| Crystal | Space group | System | Method | Remark | Result |
|---|---|---|---|---|---|
| 2L-GeBr2 | - | - | ML-r²SCAN+rVV10 | this method failed a lab check | work of separation 0.21 J/m² |
| monoclinic Cs2Zn2O3 | C2/m, monoclinic | - | ML-HSE06 | without LO-TO splitting | highest optical phonon frequency at Γ 622 cm^-1 |
| orthorhombic KGd2CuS4 | Cmcm, orthorhombic | K_{S} center, growth conditions giving the lowest defect formation energy | ML-r²SCAN with HSE06 band edges | further charges may be stable | midgap formation energy 3.1 eV |
| amorphous Si11Sb29Se60 | - | - | ML-r²SCAN+rVV10 | a learned potential made the glass | formation energy E_f -0.2 eV/atom |